These calculated values have been blurred a little, so none is exact

At the approximate DFT-r2SCAN level, Zr hopping between interstitial positions in monoclinic hafnia (doubly positive) shows a migration barrier (along [1 0 1]) of 2.8 eV.

According to approximate DFT-HSE06, the V_P-Zn_Ga complex in cubic gallium phosphide has a transition level above valence band (0/-1) of 1.51 eV.

According to approximate DFT-HSE06, V_Ca in fluorite calcium fluoride has a transition level below conduction band (-1/-2) of 7.65 eV.

According to approximate DFT-HSE06, the Zn_Sn-Sb_Sn complex in cassiterite (tin dioxide) has a transition level below conduction band (+2/+1) of 2.84 eV.

At the approximate DFT-HSE06 level, the V_O-P_Si complex in zircon-type hafnium silicate shows a binding energy (positive if they attract) (Fermi level at the valence band's top) of -0.98 eV.

According to approximate DFT-HSE06, the Zn_Cu-Cl_O complex in cuprite copper(I) oxide has a transition level above valence band (+1/0) of 0.44 eV.

At the approximate DFT-HSE06 level, N on O's site next to Sc on Hf's site in HfZrO4 (Pc) (an ordered alloy) shows a transition level above valence band (+2/+1) of 1.9 eV.

At the approximate DFT-HSE06 level, the Fᵢ-Se_Si complex in c-silicon shows a binding energy (positive if they attract) (between neutral defects) of 1.73 eV.

At the approximate DFT-HSE06 level, F on O's site next to Sn on Si's site in α-quartz SiO2 (P3221) (remark: the host may rearrange around F_O(0)) shows a binding energy (positive if they attract) (F_O(0) + Sn_Si(0) → F_O–Sn_Si(0)) of 2.15 eV.

According to approximate DFT-HSE06, the Oᵢ-Hf_Y complex in cubic yttria has a binding energy (positive if they attract) (Hf_Y(+1) + O_i(+1) → Hf_Y–O_i(+2)) of -0.57 eV.

At the approximate DFT-HSE06 level, the Be_B-B_N complex in h-boron nitride (remark: B_N–Be_B(+1) may not be converged) shows a transition level above valence band (+1/0) of 1.09 eV.

According to approximate DFT-HSE06, the Fe_Ga-Cd_Ga complex in wurtzite gallium nitride (P6₃mc) has a binding energy (positive if they attract) (between neutral defects) of 0.78 eV.

At the approximate DFT-HSE06 level, the V_O-V_O complex in cubic scandia (Ia3̄) shows a binding energy (positive if they attract) (between neutral defects) of -0.02 eV.

According to approximate DFT-HSE06, the Re_W-N_S complex in 2H-tungsten disulfide (remark: the donor level of Re_W is probably too deep) has a binding energy (positive if they attract) (Fermi level at mid-gap) of 0.23 eV.

According to approximate DFT-HSE06, the Mg_Zr-Ge_Zr complex in m-zirconium dioxide (remark: the host may rearrange around Ge_Zr–Mg_Zr(0); the host may rearrange around Mg_Zr(+2)) has a binding energy (positive if they attract) (Fermi level at the host's own trapped hole's level) of -0.29 eV.

According to approximate DFT-HSE06, the Mg_Al-B_Al complex in wurtzite aluminum nitride (P6₃mc) has a binding energy (positive if they attract) (B_Al(0) + Mg_Al(0) → B_Al–Mg_Al(0)) of 0.56 eV.